Formula  Space group  Functional  Formation energy [eV per atom]
CsIrAs2Se7  C2  ML-r2SCAN+rVV10  -0.38